# Predictions of a model fitted to DFT for materials that may not exist (not calculations)

When Mo$_{2}$BiNb$_{2}$Ba$_{2}$O$_{7}$ in C2 is calculated with ML-r2SCAN, the ε$_{2}$ at 1.5 eV excluding the intraband (Drude) term is 7.1. We ran ML-r2SCAN with HSE06 band edges on a RuO$_{2}$/Ga$_{2}$AsP(001) Schottky contact (remark: this method failed a lab check) and found that its p-type Schottky barrier is 0.62 eV. We ran ML-r2SCAN with spin–orbit coupling on CuInHfSe3 in Cmcm and found that its spin-splitting coefficient α$_{CB}$ is 0.0000 eV Å. We ran ML-r2SCAN on PtTa$_{3}$C$_{4}$ in I4/mmm and found that its ε$_{2}$ at 0.5 eV excluding the intraband (Drude) term is 54. When Pt$_{2}$Pd$_{13}$Al$_{3}$GdLi$_{3}$ in P6/mmm is calculated with ML-r2SCAN, the ħω_p (intraband, unscreened) is 3.94 eV. We ran ML-r2SCAN on ordered Ba$_{0.2}$Sr$_{0.1}$Ca$_{0.7}$ in Cmmm and found that its E$_{coh}$ (SOC) is 2.05 eV/atom. We ran ML-r2SCAN shifted to the HSE06 gap on Sr$_{3}$Ge$_{2}$ in P4$_{3}$2$_{1}$2 and found that its refractive index n$_{c}$ at 589 nm is 4.10. When SnNi$_{2}$CoSe in P4/mmm is calculated with ML-r2SCAN, the θ$_{Debye}$ is 344 K.